Estimates for ideal, clean interfaces

Crystal  Functional  Remark  Result
Pd (100) on a Co2FeAl (110) substrate  ML-r2SCAN+rVV10  -  ideal work of separation (W_sep) 4.5 J/m2
I4/mcm Ta2Ni(211) on Cmcm Pd3S(110)  ML-r2SCAN+rVV10  -  ideal work of separation (W_sep) 4.8 J/m2
Fm-3m Rh2P(100) on Pm-3m RbGeI3(100)  ML-r2SCAN+rVV10  this method failed a lab check: work of separation  ideal work of separation (W_sep) 1.9 J/m2
Pd2Si (11-21) on a TaO2 (100) substrate  ML-r2SCAN+rVV10  -  ideal work of separation (W_sep) 1.4 J/m2
FeNi3 (110) on a Ni3P (110) substrate  ML-r2SCAN+rVV10  -  ideal work of separation (W_sep) 3.5 J/m2
MoP (10-10) on a K2PtCl4 (001) substrate  ML-r2SCAN+rVV10  this method failed a lab check: work of separation  ideal work of separation (W_sep) 0.2 J/m2
Pm-3m NiAl(110) on R-3m RbYS2(10-14)  ML-r2SCAN+rVV10  this method failed a lab check: work of separation  ideal work of separation (W_sep) 0.7 J/m2
HfN (100) on a TiSe2 (0001) substrate  ML-r2SCAN+rVV10  -  ideal work of separation (W_sep) 2 J/m2
Pb (111) on MoO2 (−101)  ML-r2SCAN+rVV10  this method has passed no lab check, and failed one on pairs that react  separation work 0.6 J/m2
Pt (001) on Y2SiO5 (001)  ML-r2SCAN+rVV10  this method failed a lab check: a work of adhesion's change between two substrates  separation work 1.2 J/m2
AlB2 (0001) on a Zr5Si3 (0001) substrate  ML-r2SCAN+rVV10  -  ideal work of separation (W_sep) 3.5 J/m2
Pb (001) on YF3 (111)  ML-r2SCAN+rVV10  this method failed a lab check: a work of adhesion's change between two substrates  separation work 0.3 J/m2
Ca(111) on Si-ended CoSi(111) (FeSi structure)  ML-r2SCAN+rVV10  this method has passed no lab check, and failed one on pairs that react  separation work 2.6 J/m2
CoSi2 (110) on a SrN2O6 (110) substrate  ML-r2SCAN+rVV10  this method failed a lab check: work of separation  ideal work of separation (W_sep) 1.3 J/m2
ZrSiS (001) on a FeNi3 (100) substrate  ML-r2SCAN+rVV10  -  ideal work of separation (W_sep) 2.6 J/m2
Au(001) on MoO2(−101) (tugarinovite structure)  ML-r2SCAN+rVV10  this method has passed no lab check, and failed one on pairs that react  separation work 0.6 J/m2
Ni (110) on a CuS (0001) substrate  ML-r2SCAN+rVV10  -  ideal work of separation (W_sep) 2.9 J/m2
Pm-3m MgPd(100) on Pnnm InS(100)  ML-r2SCAN+rVV10  this method failed a lab check: work of separation  ideal work of separation (W_sep) 1.4 J/m2
Ru (0001) on a BiOI (001) substrate  ML-r2SCAN+rVV10  this method failed a lab check: work of separation  ideal work of separation (W_sep) 0.8 J/m2
Bi (0001) on a CaF2 (111) substrate  ML-r2SCAN+rVV10  this method failed a lab check: work of separation  ideal work of separation (W_sep) 0.2 J/m2
LaS (100) on a BaS3 (001) substrate  ML-r2SCAN+rVV10  this method failed a lab check: work of separation  ideal work of separation (W_sep) 1.8 J/m2
TaIr3 (111) on a LaMg (100) substrate  ML-r2SCAN+rVV10  -  ideal work of separation (W_sep) 3.3 J/m2
In (101) on a CeO2 (111) substrate  ML-r2SCAN+rVV10  this method failed a lab check: work of separation  ideal work of separation (W_sep) 0.9 J/m2
PtCoO2 (11-20) on a FeCo (110) substrate  ML-r2SCAN+rVV10  -  ideal work of separation (W_sep) 3 J/m2